These calculated values have been blurred a little, so none is exact.

Approximate r²SCAN | crystalline PtTc on an a-ZrO2 substrate, with 2 interfacial O atoms per nm² (remark: a learned potential made the glass) | unrelaxed Wad | about 2.23 J/m^2
[approximate r²SCAN+rVV10] The work per unit area to rigidly separate the interface for monolayer SnS on TaS2 is about 1.01 J/m^2.
Next is 1L PbI2/In(101), where approximate r²SCAN+rVV10 puts the work per unit area to rigidly separate the interface at about 0.05 J/m^2.
With exchange and correlation described by approximate r²SCAN+rVV10, the work per unit area to rigidly separate the interface for 1L GaSe/Nb(110) (remark: the sheet didn't stay whole) is about 3.15 J/m^2.
For 1L h-BN/Au(110), approximate r²SCAN+rVV10 gives the work per unit area to rigidly separate the interface as about 0.9 J/m^2.
Note that the approximate r²SCAN+rVV10 work per unit area to rigidly separate the interface for 1L SnSe/Ru(10-10) (remark: the sheet didn't stay whole) is about 3.2 J/m^2.
Within the approximate r²SCAN+rVV10 approximation, the work per unit area to rigidly separate the interface for monolayer SnS on Ru(10-11) (remark: the sheet didn't stay whole) takes the value 3.83 J/m^2.
The table lists the approximate r²SCAN unrelaxed Wad for crystalline Ru on an a-Al2O3 substrate, with 4.5 interfacial O atoms per nm² (remark: a learned potential made the glass) as 1.70 J/m^2.
For monolayer MoSSe (Se side down) on graphite, approximate r²SCAN+rVV10 gives the work per unit area to rigidly separate the interface as about 0.5 J/m^2.
In this work, the unrelaxed Wad for NiTi on an a-HfO2 substrate (remark: a learned potential made the glass) at the approximate r²SCAN level is about 3.23 J/m^2.
For monolayer ZrS3 on Ti(10-11) (remark: the sheet didn't stay whole), we find the approximate r²SCAN+rVV10 work per unit area to rigidly separate the interface to be 6.5 J/m^2.
Going by approximate r²SCAN+rVV10, the work per unit area to rigidly separate the interface for 1L GaTe/Bi(0001) should be 0.0 J/m^2.
In the approximate r²SCAN description of largely disordered Al3Pb on an a-HfO2 substrate, with 4.5 interfacial O atoms per nm² (remark: a learned potential made the glass), the unrelaxed Wad is about 2.6 J/m^2.
Our approximate r²SCAN estimate of the unrelaxed Wad for AuMo on an a-ZrO2 substrate (remark: a learned potential made the glass) is about 0.8 J/m^2.
Our approximate r²SCAN+rVV10 estimate of the work per unit area to rigidly separate the interface for 1L α-In2Se3 (tetrahedral In down)/Pd(110) is about 1.67 J/m^2.
For largely disordered Zn on an a-HfO2 substrate, with 4.5 interfacial O atoms per nm² (remark: a learned potential made the glass), we find the approximate r²SCAN unrelaxed Wad to be 2.71 J/m^2.
For 1L GaS/TaN(100) (remark: the sheet didn't stay whole), we find the approximate r²SCAN+rVV10 work per unit area to rigidly separate the interface to be 2.29 J/m^2.
